Within ML-HSE06 + SOC, the interface of ZnO with Ga0.875In0.125N on ZnO(0001) (remark: this method failed a lab check) is found to have an electron barrier from the first layer into the second of -0.03 eV.

Within ML-r²SCAN, BaTa2O6 (Fm-3m) is found to have an estimated band gap of 2.49 eV.

Within ML-HSE06 + SOC, the interface of Ga0.3125Al0.6875N with In0.125Al0.75Ga0.125N on GaN(0001) (remark: this method failed a lab check) is found to have a hole barrier from the first layer into the second of -0.03 eV.

MnPdIrI (P4mm) was studied in ML-r²SCAN, where its bulk modulus equals 41.9 GPa.

The (01-1) face of AgCuMgSnTe4 (P-1) was studied in ML-r²SCAN, where its surface energy equals 0.27 J/m2.

I4/m Hf5Te4(100) on P42/mnm GeO2(100) was studied in ML-r2SCAN+rVV10 with HSE06 band edges (remark: this method failed a lab check), where its electron barrier equals -0.08 eV.

Ba3BiFeTi3O12 (R3m) was studied in ML-PBEsol+U, where its electronic permittivity equals 6.42.

B0.8Mg0.2O1.4/GaN was studied in ML-r2SCAN with hybrid band edges (remark: a learned potential made the glass; this method failed a lab check), where its electron barrier equals 4.16 eV.